Within ML-r²SCAN+rVV10, amorphous La47Al41Zr12 oxide (remark: a learned potential made the glass) is found to have a dens. of 5.1 g cm⁻³.
Within ML-DFT-r2SCAN, AlIn3P2S2 (P-4m2, tetragonal) (at 300 kelvin) is found to have a monoisotopic lattice thermal conductivity of 11 W/mK.
Within ML-r²SCAN+rVV10, Fm-3m NaF(100) on Fm-3m Rb2SnCl6(111), fit 2 (remark: this method failed a lab check) is found to have a separation work of 0.2 J m-2.
monoclinic ZrO2(111) contacted by LaSb(100) was studied in ML-r²SCAN+rVV10 with HSE06 band edges (remark: this method failed a lab check), where its n-type Schottky barrier equals 1.0 eV.